# Predictions of a model fitted to DFT

According to ML-r²SCAN, AgPbInF6 [P4_2nm, No. 102] has an E_f of -2.32 eV per atom.
At the ML-r²SCAN level, LiTb8Ga12PdAu12 [Cm, No. 8] shows an E_f of -0.78 eV per atom.